# Values estimated by a neural network for materials that may not exist (not first-principles results)

Formula, Symmetry, Theory, Result
Sc5Zr2B13, "P6_3/m, No. 176", ML-r2SCAN meta-GGA, modulus of rigidity (G) 186 GPa
SrEr2Se4, "Pnma, No. 62", ML-r²SCAN+rVV10, hole eff. mass 0.70 m0